# Values estimated by a neural network for materials that may not exist

ML-r²SCAN+rVV10 run on Cmcm SnSe(010) on R-3m Ba3Nb2O8(0001) (remark: this method failed a lab check) finished: separation work = 0.39 J m⁻²
ML-r²SCAN+rVV10 run on DyBiTe3 (R3m, no. 160) finished: modulus of rigidity = 19.3 GPa
ML-r²SCAN+rVV10 run on BaCu2SiSe4 (I222) finished: electron effective mass m* = 0.39 mₑ
ML-r2SCAN run on Ca2CuGeSi2 (Imm2) finished: room-temperature resistivity = 33.1 μΩ-cm
ML-r2SCAN run on PS2 (C2/m, no. 12) finished: r2SCAN high-frequency relative permittivity = 9.9
ML-r²SCAN+U run on Ce2Te4O11 (C2/c) finished: bulk modulus K = 51.5 GPa
ML-r²SCAN+rVV10 run on Fm-3m KCl(110) on P-4m2 Si3Ge(112) [diamond structure (110)] (remark: this method failed a lab check) finished: separation work = 0.44 J m⁻²
ML-r2SCAN run on Ba2ScTaS6 (P2_1/c, no. 14) (remark: without LO-TO splitting) finished: top zone-centre optical mode = 441 cm^-1